Estimated by a model fitted to DFT

ML-predicted HSE06 predicts that a Nb-for-In substitution adjacent to a Ga-for-In substitution in zinc-blende InP (F-43m, no. 216) has an association energy (energy cost of separating the pair) for (Ga_In–Nb_In)^0 from Ga_In^0 + Nb_In^0 of -0.01 eV. surrogate HSE06 predicts that a vacancy on the Ti sublattice adjacent to a Fe-for-Ti substitution in antiferrodistortive SrTiO3 has an association energy (energy cost of separating the pair) for EF = Ev + Eg/2 of -0.34 eV. ML-estimated HSE06 gives an Y-for-Si substitution adjacent to a N-on-O antisite in sinoite (Si2N2O) an association energy (energy cost of separating the pair) for (N_O–Y_Si)^+ from N_O^0 + Y_Si^+ of 1.55 eV. ML-predicted HSE06 gives a Mg-for-In substitution adjacent to a La-for-Ga substitution in InGaZnO4 (P2/m, no. 10) (an ordered alloy) an association energy (energy cost of separating the pair) for (La_Ga–Mg_In)^+ from La_Ga^+ + Mg_In^0 of 0.53 eV. ML-estimated HSE06 predicts that interstitial H next to interstitial Mn in HfSiO4 (I41/amd) has an association energy (energy cost of separating the pair) for EF = Ev + Eg/2 of 0.01 eV. estimated HSE06 predicts that a Li interstitial defect adjacent to a Ga-for-In substitution in bixbyite In2O3 (Ia-3, no. 206) has an association energy (energy cost of separating the pair) for neutral defects of 0.21 eV. ML-predicted HSE06 predicts that Fe on Al's site next to Mn on Al's site in wurtzite AlN (P63mc) has an association energy (energy cost of separating the pair) for neutral defects of 0.23 eV. ML-estimated HSE06 predicts that a Fe interstitial defect adjacent to an O-for-As substitution in ZB GaAs has an association energy (energy cost of separating the pair) for EF = Ev + Eg/2 of 0.35 eV. surrogate HSE06 gives a N interstitial defect adjacent to a Sr-for-W substitution in 2H-WSe2 an association energy (energy cost of separating the pair) for (Sr_W–N_i)^2- from Sr_W^2- + N_i^0 of 1.12 eV. ML-HSE06 gives a H interstitial defect adjacent to a Zr-for-Si substitution in β-Si3N4 an association energy (energy cost of separating the pair) for (Zr_Si–H_i)^- from Zr_Si^0 + H_i^- of 0.93 eV. estimated HSE06 predicts that an O interstitial defect adjacent to a Mg-for-Ga substitution in alpha-GaN has an association energy (energy cost of separating the pair) for n-type limit, EF = Ec of -0.62 eV. surrogate HSE06 predicts that a Zr-for-Si substitution adjacent to a Sc-for-Si substitution in alpha-quartz SiO2 has an association energy (energy cost of separating the pair) for (Sc_Si–Zr_Si)^+ from Sc_Si^+ + Zr_Si^0 of 0.67 eV. ML-HSE06 predicts that a Cu interstitial defect adjacent to a F-for-O substitution in monoclinic HfO2 has an association energy (energy cost of separating the pair) for (F_O–Cu_i)^2+ from F_O^+ + Cu_i^+ of -0.09 eV. surrogate HSE06 predicts that a Zn-for-W substitution adjacent to a Li-for-W substitution in 2H-WS2 (P63/mmc, no. 194) has an association energy (energy cost of separating the pair) for (Li_W–Zn_W)^- from Li_W^- + Zn_W^0 of 1.33 eV. ML-HSE06 gives an As-for-Hf substitution adjacent to an Al-for-Hf substitution in HfZrO4 (Pc, no. 7) (an ordered alloy) an association energy (energy cost of separating the pair) for (Al_Hf–As_Hf)^+ from Al_Hf^0 + As_Hf^+ of 0.42 eV. surrogate HSE06 predicts that a Na interstitial defect adjacent to a Mn interstitial defect in zircon-type ZrSiO4 has an association energy (energy cost of separating the pair) for (Mn_i–Na_i)^0 from Mn_i^- + Na_i^+ of 0.88 eV. estimated HSE06 predicts that a Cu interstitial defect adjacent to a Cl interstitial defect in c-Si has an association energy (energy cost of separating the pair) for (Cl_i–Cu_i)^+ from Cl_i^+ + Cu_i^0 of 0.51 eV. ML-predicted HSE06 predicts that a Na interstitial defect adjacent to a C interstitial in 4H-SiC has an association energy (energy cost of separating the pair) for (C_i–Na_i)^+ from C_i^0 + Na_i^+ of 0.61 eV. estimated HSE06 gives P on Si's site next to interstitial Cu in zinc-blende SiGe (F-43m) (an ordered alloy) an association energy (energy cost of separating the pair) for neutral defects of 0.76 eV. surrogate HSE06 gives a F-for-P substitution adjacent to a C-for-P substitution in zinc-blende GaP (F-43m, no. 216) an association energy (energy cost of separating the pair) for (C_P–F_P)^3- from C_P^- + F_P^2- of -0.3 eV. ML-HSE06 gives a N interstitial defect adjacent to a Zn-for-Al substitution in alpha-Al2O3 an association energy (energy cost of separating the pair) for neutral defects of 2.55 eV. ML-estimated HSE06 predicts that Cl on O's site next to interstitial K in β-Ga2O3 (C2/m) has an association energy (energy cost of separating the pair) for (Cl_O–K_i)^2+ from Cl_O^+ + K_i^+ of -0.37 eV. ML-HSE06 predicts that substitutional Zn adjacent to substitutional C in diamond-cubic Ge (Fd-3m, no. 227) has an association energy (energy cost of separating the pair) for (C_Ge–Zn_Ge)^2- from C_Ge^0 + Zn_Ge^2- of 0.4 eV. ML-predicted HSE06 gives Re on Zn's site next to Sr on Zn's site in zinc-blende ZnS (F-43m) an association energy (energy cost of separating the pair) for (Re_Zn–Sr_Zn)^2+ from Re_Zn^2+ + Sr_Zn^0 of 0.15 eV.